Crystal, Symmetry, System, Functional, Work function [eV]
Zr4GaC3, P63/mmc, (10-12) surface, ML-r²SCAN, 3.26